orthorhombic BeCl2 (beryllium chloride) (space group Ibam, #72), Fe_Be; ML-r²SCAN+rVV10 with HSE06 band edges (remark: further charges may be stable); transition level below conduction band (0/-1) 2.0 eV
rhombohedral AgFeO2 (silver ferrite) (space group R-3m, #166), Va_Ag; ML-r²SCAN with HSE06 band edges (remark: further charges may be stable); transition level below conduction band (0/-1) 2.1 eV